Formula	Symmetry	System	Theory	Remark	Result
cobalt titanium tantalum oxide (CoTi2Ta3O12)	Ibam, #72	-	ML-r2SCAN meta-GGA	-	modulus of rigidity (G) 92 GPa
zinc germanate (Zn2GeO4)	I-42d, #122	germanium monovacancy, Δμ at the growth limit of lowest defect ΔH_f	ML-r2SCAN with HSE06 band edges	further charges may be stable	E_form (E_F at midgap) 6.97 eV
zinc zirconium titanium oxide (Zn2ZrTiO6)	P4mm, #99	-	ML-PBE0	-	low-frequency dielectric constant 27.7
film of Sc2Pt on ZnSe (001)	-	-	ML-r2SCAN with HSE06 band edges	this method failed a lab check	electron barrier height 0.71 eV
technetium (Tc)	P6_3/mmc, #194	isolated Ir impurity	ML-r2SCAN meta-GGA	-	heat of solution ΔH_sol from the pure element -0.84 eV
Ba(NH3)2(LaH4)2	Pnc2	-	ML-r2SCAN+rVV10	-	effective mass of holes 1.57 m0
Sb2InGa10	I4/mmm, #139	-	ML-r2SCAN meta-GGA	-	E_f 0.08 eV per atom
amorphous Ge39Al33N28 oxide	-	-	ML-r2SCAN+rVV10	a learned potential made the glass	tensile modulus 67 GPa
Ca2Cu(PO4)2	C2/m, #12	(001) face, from the bulk band edges	ML-r2SCAN meta-GGA	-	VBM depth below vacuum 6.68 eV
Ni–Zn–Si glass (50 at.% Ni, 6 at.% Zn and 44 at.% Si)	-	-	ML-r2SCAN meta-GGA	a learned potential made the glass	formation energy E_f -0.30 eV per atom
LiAu4 intermetallic	R-3c, #167	-	ML-r2SCAN meta-GGA	-	K_0 116 GPa
strontium indium zirconium nitride (SrIn2ZrN4)	P3m1, #156	-	ML-HSE06 hybrid DFT	-	estimated energy gap 1.45 eV
sodium hexafluoroaluminate (Na3AlF6)	Pna2_1, #33	fluorine self-interstitial	ML-HSE06 hybrid DFT	further charges may be stable	acceptor level (−/0) above E_v 2.64 eV
Ta(110) on Y2SiO5(−111) (X2 oxyorthosilicate structure)	-	-	ML-r2SCAN+rVV10	this method failed a lab check	interfacial work of separation 1.61 J/m²
barium praseodymium aluminum silicide (Ba2Pr3Al3Si4)	P-62m, #189	-	ML-r2SCAN meta-GGA	-	K_0 59 GPa
Ge–Te–S glass (25 at.% Ge, 39 at.% Te and 36 at.% S)	-	-	ML-r2SCAN+D3	a learned potential made the glass	energy of formation -0.10 eV per atom